{"formula": "AgBi₂", "sg": "C2/m", "xc": "ML-r²SCAN", "ρ(300 K) [micro-ohm cm]": 31.7}
{"formula": "LaCo₄Sr", "sg": "F4̄3m", "xc": "ML-PBEsol with spin–orbit coupling", "ρ(300 K) [micro-ohm cm]": 59}
{"formula": "ScTi₂Fe₂MoH₆", "sg": "R3m", "xc": "ML-r²SCAN", "ρ(300 K) [micro-ohm cm]": 47}
{"formula": "ordered Mg₀.₇₅Zn₀.₂₅", "sg": "Pm3̄m", "xc": "ML-GGA-PBEsol", "ρ(300 K) [micro-ohm cm]": 6.1}
{"formula": "Ta3GeC", "sg": "Cmcm", "xc": "ML-GGA-PBEsol", "ρ(300 K) [micro-ohm cm]": 38.7}
{"formula": "FeBeSi", "sg": "Pnma", "xc": "ML-r²SCAN", "ρ(300 K) [micro-ohm cm]": 44.4}
{"formula": "BaRh2Sn2", "sg": "P4/nmm", "xc": "ML-r²SCAN", "ρ(300 K) [micro-ohm cm]": 50}
{"formula": "CaCo₂B₂", "sg": "P6₃/mmc", "xc": "ML-r²SCAN", "ρ(300 K) [micro-ohm cm]": 24.1}
{"formula": "Er2Mg2Co", "sg": "I4/mmm", "xc": "ML-r²SCAN", "ρ(300 K) [micro-ohm cm]": 15.6}
{"formula": "CuNi₆S₈", "sg": "R3̄", "xc": "ML-r²SCAN", "ρ(300 K) [micro-ohm cm]": 88}
{"formula": "GeAu₄C₂N", "sg": "P4/mmm", "xc": "ML-r²SCAN", "ρ(300 K) [micro-ohm cm]": 25.5}
{"formula": "ReTcC", "sg": "P6₃mc", "xc": "ML-r²SCAN", "ρ(300 K) [micro-ohm cm]": 16.3}